The reference value for the ML-estimated formation enthalpy of palladium monocarbide is 0.30 eV/atom.
What's the ML-estimated formation enthalpy of SnGe2? It's 0.12 eV per atom.